Rough figures, taken from calculations and perturbed at random

Q: What does approximate HSE06 give for Al occupying one Hf site paired with Sc occupying one Hf site at nearest-neighbour distance in monoclinic HfO2 (remark: the host may rearrange around Al_Hf–Sc_Hf(0))?
A: The binding energy of the neutral pair is 1.44 eV.

Task: estimate the approximate HSE06 result for the first-neighbour pair formed by one B atom in place of a host Si atom and an interstitial H atom in 4H-SiC (space group P63mc).
Answer: binding energy (positive if they attract) (Fermi level at mid-gap) 2.39 eV